Estimates, from a fitted model

# ML-estimated longitudinal sound speed [km/s]; ML-estimated characteristic Debye temperature [kelvin]; ML-estimated Young's modulus [GPa]; ML-estimated volume per atom [Å³]
CoNi7 = 6.0 460 228 10.9
Ba<sub>3</sub>S = 2.4 110 14.4 52
BaFe<sub>2</sub>GePbSe<sub>7</sub> = 3.2 190 45.6 26
Al<sub>5</sub>Sc<sub>3</sub>O<sub>12</sub> [Ia-3d] = 10 820 291 10.0
HfNiSb = 4.4 280 159 17.4
Na8Zn16.42Cu1.58As28 = 4.0 250 61 22
SrCa<sub>3</sub>Se<sub>4</sub>O<sub>16</sub> = 5.2 390 84 13.6
LaGaPt = 3.6 200 74 22
BaNiAs = 4.0 230 72 24
kutnohorite CaMn(CO<sub>3</sub>)<sub>2</sub> = 6.6 510 102 11.1
Cr<sub>7</sub>N<sub>3</sub> = 7.8 660 354 10.0
V<sub>2</sub>RuNiBi<sub>2</sub> = 4.1 230 118 18.1
Zn<sub>1.6</sub>Cd<sub>0.4</sub>Ge<sub>0.79</sub>Sn<sub>0.2</sub>As<sub>0.01</sub> = 4.1 270 79 19.4
Sr4K3Mg2Sb4As = 3.7 220 45.2 34
Zr<sub>0.952</sub>Hf<sub>0.168</sub>Sb<sub>0.9</sub>Ir<sub>0.98</sub> = 4.7 290 189 20
Ca<sub>13</sub>Ga<sub>14</sub> = 4.5 300 62 26
GdGaCu = 4.1 270 104 19.2
Cr<sub>3</sub>Si<sub>5</sub> = 9 790 351 12.0
ZrErSn = 4.2 250 107 25
Zr<sub>2</sub>CO = 7.3 570 303 12.6
CaCs<sub>3</sub>I<sub>3</sub>Br<sub>2</sub> = 2.3 120 16.4 46
MnTa<sub>2</sub>C = 5.2 380 301 13.2
Mg<sub>0.9</sub>Pd<sub>0.1</sub> = 5.3 350 59 22
F2 = 2.5 160 8.9 15.2